According to ML-HSE06 hybrid DFT, schiavinatoite (NbBO4) has a refractive index of 2.23. At the ML-r2SCAN+rVV10 level, BaSrMnS3 (Pnma) (absolute temperature 300 K) shows a four phonon percent of heat carrying phonons scattering of 5.9. At the ML-r2SCAN+rVV10 level, a neutral selenium vacancy (VSe) in ordered Hg0.75Zn0.25Se (Pmn21) shows a change of the net moment by a vacancy of -0.001 μB. According to ML-GW (G₀W₀@r2SCAN), Cr3NiO4 (I-42m) has an estimated least direct gap with spin-orbit coupling of 1.43 eV. According to ML-HSE06 hybrid DFT, Al(TeO3)(OH) (P21) has a reflectance below the gap of 0.087. According to ML-r2SCAN + spin-orbit coupling, KAuF4 (C2/c) has a valence spin splitting of 0.00 meV. According to ML-r2SCAN meta-GGA, ZrTi2Ga (P2/m) has a mean interband ε2 from 800 to 2500 nm of 42.6. According to ML-r2SCAN meta-GGA, LuF3 (Pm-3m) has a widest phonon gap of 113 cm-1.